Estimates, from a fitted model

For each compound: ML-estimated atomic volume Ω [Å³/atom]; ML-estimated formation enthalpy [eV per atom]; ML-estimated highest Raman-active frequency [wavenumbers]
Cr1 In8 N5 Sn3 Zr7 18.12 -0.82 454
As4 Cd1 Ga4 Te1 24.6 -0.40 271
Al1 H3 I2 O8 11.85 -1.12 1968
As2 Ca2 Cd2 O1 20.8 -1.32 371
Al3 Ge3 N2 O9 Zr1 13.16 -2.45 1002
C14 Ni1 O2 P2 S16 Te4 23.4 0.08 1665
Cr1 Nb1 O1 12.28 -1.44 509
Ca1 Mg3 O4 10.50 -3.14 548